Estimated by a model fitted to DFT

compound & space group & system & functional & result \\
\hline
monoclinic hafnia & P2$_{1}$/c, monoclinic & Ti at the Hf position neighboring a Co interstitial & ML-HSE06 & association energy (Fermi level in the middle of the gap, positive = bound) 0.37 eV \\
4H-silicon carbide & - & K at the Si position neighboring Sc at the Si position & surrogate HSE06 & association energy (neutral defects, positive = bound) 0.97 eV \\
low quartz (silicon dioxide) & - & missing O atom neighboring a K interstitial & ML-HSE06 & association energy (v$_\text{O}^{×}$ + K$_\text{i}^{•}$ → (v$_\text{O}$-K$_\text{i}$)$^{•}$, positive = bound) 0.15 eV \\
gallium(III) nitride & - & missing N atom neighboring a Li interstitial & ML-HSE06 & association energy (v$_\text{N}^{•}$ + Li$_\text{i}^{•}$ → (v$_\text{N}$-Li$_\text{i}$)$^{••}$, positive = bound) -0.19 eV \\